Surrogate-model predictions for real and hypothetical materials (not simulated directly):

Ca2CuSnGeAs [No. 186] by ML-r²SCAN → bulk modulus K 58 GPa
Hf3Co6AgAs4P2 [Pm] by ML-r²SCAN → bulk modulus K 163 GPa
Ca2Ti2O7(O2) [No. 15] by ML-r²SCAN → bulk modulus K 75 GPa
Zr3Cr2O3 [No. 123] by ML-r²SCAN → bulk modulus K 173 GPa
AgLaTe2 [No. 160] by ML-r2SCAN+rVV10 → bulk modulus K 43.1 GPa
Pd5Pt2Ag2 [No. 2] by ML-r²SCAN → bulk modulus K 178 GPa
Hf3Cu4 [No. 139] by ML-r²SCAN → bulk modulus K 144 GPa
InRuO3 [No. 62] by ML-r²SCAN → bulk modulus K 216 GPa
LiMn28Cr35Ru9 [No. 162] by ML-r²SCAN → bulk modulus K 108 GPa
Cd3BPON4 [P21] by ML-r2SCAN+rVV10 → bulk modulus K 148 GPa
SrLa2Sn2 [No. 127] by ML-r²SCAN → bulk modulus K 46.9 GPa
TlCo3O6 [Cmcm] by ML-r²SCAN → bulk modulus K 98 GPa
Y2Pt3Sn5 [No. 36] by ML-r²SCAN → bulk modulus K 105 GPa
Sb6Rh5Zn [No. 65] by ML-r²SCAN → bulk modulus K 132 GPa
La4Cu2NiIrC2 [No. 123] by ML-r²SCAN → bulk modulus K 90 GPa
CaY4Sb4Te [I4/m] by ML-PBEsol → bulk modulus K 59 GPa
Sc2V3Re3Si6Mo4 [No. 166] by ML-r²SCAN → bulk modulus K 220 GPa
NbZnAl2 [No. 123] by ML-r²SCAN → bulk modulus K 136 GPa
BaPbSe2 [I41/amd] by ML-r2SCAN+rVV10 → bulk modulus K 44.3 GPa
Hf5Zr2Ag5W3 [No. 148] by ML-r²SCAN → bulk modulus K 138 GPa
ScSbO3 [P-1] by ML-r²SCAN → bulk modulus K 47.5 GPa
Ta2WSb [P4/nmm] by ML-r²SCAN → bulk modulus K 72 GPa
Zr4PtP4 [No. 12] by ML-r²SCAN → bulk modulus K 142 GPa
Ti5GaSb3 [No. 8] by ML-r²SCAN → bulk modulus K 113 GPa
Ca2MgGa7 [No. 115] by ML-r²SCAN → bulk modulus K 59 GPa
CH8AsLiN2O [No. 15] by ML-r2SCAN+rVV10 → bulk modulus K 14.4 GPa
YbHf2Ga2Ni [No. 63] by ML-PBEsol → bulk modulus K 106 GPa
LiHf8C5Bi4H2 [No. 156] by ML-r²SCAN → bulk modulus K 93 GPa
BaPt2O5 [Fmmm] by ML-r2SCAN+U → bulk modulus K 100 GPa
Cs2KInAs2 [No. 72] by ML-r2SCAN+rVV10 → bulk modulus K 19.0 GPa
CoPd5ZnS2 [No. 119] by ML-PBEsol → bulk modulus K 156 GPa
LiNdCl4 [No. 88] by ML-r2SCAN+rVV10 → bulk modulus K 43.6 GPa